{"formula": "K2SO4(100) (Pnma) grown on BaSnO3(110) (Pm-3m)", "xc": "ML-r²SCAN+rVV10", "interface dipole [eV]": -1.6}
{"formula": "Pna21 MgSiN2(120) on P-3m1 SnSe2(0001)", "xc": "ML-r²SCAN+rVV10", "interface dipole [eV]": -0.5}
{"formula": "Zn(0001) (P6_3/mmc) grown on Ag2SO4(001) (Fddd)", "xc": "ML-r²SCAN+rVV10", "interface dipole [eV]": -0.8}
{"formula": "Zr(10-10) (P6_3/mmc) grown on AlF3(10-14) (R-3c)", "xc": "ML-r²SCAN+rVV10", "interface dipole [eV]": -2.3}
{"formula": "ScGe2(010) (Cmcm) grown on GeSb2Te4(0001) (R-3m)", "xc": "ML-r²SCAN+rVV10", "interface dipole [eV]": -0.7}
{"formula": "Mg(10-11) (P6_3/mmc) grown on BaAgSb(10-10) (P6_3/mmc)", "xc": "ML-r²SCAN+rVV10", "interface dipole [eV]": 0.3}
{"formula": "Ca3SnO(100) (Pm-3m) grown on Na2Se(111) (Fm-3m), fit 2", "xc": "ML-r²SCAN+rVV10", "interface dipole [eV]": 0.9}
{"formula": "BaTiO3(100) (P4mm) grown on La2Pb2O5(110) (P4_2/m)", "xc": "ML-r²SCAN+rVV10", "interface dipole [eV]": 1.7}